Machine-learning estimates

With ML-r2SCAN on a learned potential's paths, we obtain for calcium vacancy migration in CaY$_2$ZrO$_6$ [Pm$\bar{3}$m, no. 221] (ion charge: 2, path: the easiest) a migration energy of 1.30 eV.